Rough figures, taken from calculations and perturbed at random

| Compound | Case | Theory | Remark | Migration barrier (in all three dimensions) [eV] |
|---|---|---|---|---|
| ZrN | Ga on the Zr site paired with a Zr vacancy, rock-salt | approximate r2SCAN | The lowest form has the vacancy as far from the guest as the definition allows, so they may repel, and be kept together only by the definition | 3.49 |